Estimated by a model fitted to DFT

Calculations on cubic LaMg(100) grown on orthorhombic LaRh(001) with ML-predicted r²SCAN+rVV10 yield a work of separation of 1.91 J/m².
With ML-predicted r²SCAN+rVV10, we obtain for cubic LaPt2(110) grown on orthorhombic NiGe(101) a work of separation of 2.99 J/m².
Calculations on B2 HoHg(110) grown on tetragonal TiAl(101) with ML-predicted r²SCAN+rVV10 yield a work of separation of 2.51 J/m².
With ML-predicted r²SCAN+rVV10, we obtain for L12 TmIn3(100) grown on trigonal Ni2In3(01-11) a work of separation of 1.84 J/m².
Calculations on cubic HoTe(100) grown on face-centered cubic Rh(111) with ML-predicted r²SCAN+rVV10 yield a work of separation of 2.85 J/m².
Calculations on cubic TaN(100) grown on trigonal PtS2(0001) with ML-predicted r²SCAN+rVV10 (remark: this method failed a lab check: work of separation) yield a work of separation of 1.62 J/m².
With ML-predicted r²SCAN+rVV10, we obtain for orthorhombic CaSO4(100) grown on trigonal La2O2S(0001) a work of separation of 0.58 J/m².
Calculations on hexagonal Pt2Ge(11-21) grown on monoclinic TaSb2(001) with ML-predicted r²SCAN+rVV10 yield a work of separation of 3.19 J/m².
Calculations on hexagonal Ho(0001) grown on Co2Si-type Ni2Ge(001) with ML-predicted r²SCAN+rVV10 yield a work of separation of 3.91 J/m².
Calculations on hexagonal Ti(10-11) grown on anticotunnite Cs2S(100) with ML-predicted r²SCAN+rVV10 (remark: this method failed a lab check: work of separation) yield a work of separation of 0.84 J/m².
Calculations on hexagonal Hf(10-10) grown on monoclinic As2Te3(001) with ML-predicted r²SCAN+rVV10 (remark: this method failed a lab check: work of separation) yield a work of separation of 3.18 J/m².
With ML-predicted r²SCAN+rVV10, we obtain for hexagonal WN(10-10) grown on tetragonal InGaAs2(001) [zincblende (100)] (remark: this method failed a lab check: work of separation) a work of separation of 0.83 J/m².
Calculations on B1 NaH(100) grown on rhombohedral CaGa2As2(11-20) with ML-predicted r²SCAN+rVV10 yield a work of separation of 0.49 J/m².
Calculations on NaCl-type PaN(100) grown on monoclinic ScNbO4(010) with ML-predicted r²SCAN+rVV10 (remark: this method failed a lab check: work of separation) yield a work of separation of 2.14 J/m².
Calculations on the Ti-terminated 211 MAX-type Ti2AlN(0001)/Mo(110) interface with ML-predicted r²SCAN+rVV10 (remark: this method has passed no lab check, and failed one on pairs that react) yield a work of separation of 5.84 J/m².
With ML-predicted r²SCAN+rVV10, we obtain for the CoO-terminated delafossite-type PtCoO2(01−11)/Sn(100) interface (remark: this method has passed no lab check, and failed one on pairs that react) a work of separation of 1.93 J/m².
With ML-predicted r²SCAN+rVV10, we obtain for hexagonal C(0001) grown on corundum-type Mg4Nb2O9(0001) (remark: this method failed a lab check: work of separation) a work of separation of 0.2 J/m².
Calculations on cubic TiIr3(110) grown on face-centered cubic Ac(111) with ML-predicted r²SCAN+rVV10 yield a work of separation of 3.96 J/m².
With ML-predicted r²SCAN+rVV10, we obtain for the aluminium diboride-type YB2(10−11)/La(001) interface (remark: this method has passed no lab check, and failed one on pairs that react) a work of separation of 2.1 J/m².
With ML-predicted r²SCAN+rVV10, we obtain for cubic ScPt(110) grown on hexagonal ZrNi3(0001) a work of separation of 3.44 J/m².
Calculations on hexagonal ZrB2(11-20) grown on cubic BaO(100) with ML-predicted r²SCAN+rVV10 (remark: this method failed a lab check: work of separation) yield a work of separation of 1.49 J/m².
Calculations on monoclinic Ti8Se3(001) grown on cubic FeCo(110) with ML-predicted r²SCAN+rVV10 yield a work of separation of 3.69 J/m².
Calculations on rhombohedral PdCoO2(01-12) grown on cubic Mo3Si(110) with ML-predicted r²SCAN+rVV10 yield a work of separation of 3.19 J/m².
With ML-predicted r²SCAN+rVV10, we obtain for tetragonal Ba3In2O6(001) grown on palmierite-type Ba3V2O8(0001) a work of separation of 0.64 J/m².